Compound, Space group, Case, Functional, Remark, Result
GaGe6Sb, I-42m, -, ML-PBEsol, -, estimated bandgap 0.00 eV
AlO5, Cmmm, (151) surface, ML-r2SCAN, -, work function φ 6.11 eV
Ni3Cs8O8, C2/m, -, ML-HSE06, -, estimated bandgap 2.64 eV
Fe3Al2Ba3F21, Immm, -, ML-r²SCAN+U, -, E_form -3.51 eV/atom
amorphous SnO2-Ga2O3-In2O3 (molar ratio 81.7:10.7:7.7), -, -, ML-r2SCAN, a learned potential made the glass, dielectric constant κ (static) 14.4
single-layer MoSe2 in contact with TiN(100), -, -, ML-r²SCAN+rVV10, -, energy per unit area to separate the interface into unrelaxed slabs 0.73 J m-2
trigonal La2O3(01-11)/AgCuS(010) heterointerface, -, -, ML-r²SCAN+rVV10 with HSE06 band edges, -, valence band offset (La2O3 relative to AgCuS) -1.41 eV
Al6Si3Ru10Pt3, Immm, -, ML-r2SCAN, -, bulk modulus B 249 GPa
U3SrRb2S8, R3m, -, ML-r²SCAN+rVV10, -, effective mass of holes 7.4 m_0
GdGe26Si26Sb, R3m, (10-11) face, ML-r2SCAN, -, ionization energy 4.85 eV
HfCu2Te3, C2/m, As_Te, ML-r²SCAN with HSE06 band edges, further charges may be stable, transition level ε(0/1+) measured from the VBM 0.01 eV
Ag3NSeO3, R3c, Sr_Ag, ML-r²SCAN with HSE06 band edges, further charges may be stable, transition level ε(0/1+) measured from the VBM 1.76 eV
amorphous Fe49B11Li33Cr7, -, -, ML-r2SCAN, a learned potential made the glass; the modulus is about 15% above a fully relaxed glass's, Young's modulus 78 GPa
Y3BaTe4, R-3m, -, ML-r²SCAN+rVV10, -, E_form -1.70 eV/atom
film of Rh(111) on WO2(111) (tugarinovite type), -, -, ML-r²SCAN+rVV10, this method failed a lab check, work of separation W_sep 2.35 J m-2
ScTi10Sb8, Cm, -, ML-r2SCAN, -, bulk resistivity at room temperature 127 micro-ohm cm